# Properties predicted by machine learning for known or invented materials

Calculations on amorphous In$_{2}$O$_{3}$-WO$_{3}$-La$_{2}$O$_{3}$ (molar ratio 60.3:27.6:12.1) with ML-r2SCAN+rVV10 (remark: a learned potential made the glass) yield a modulus of elasticity in tension of 90 GPa.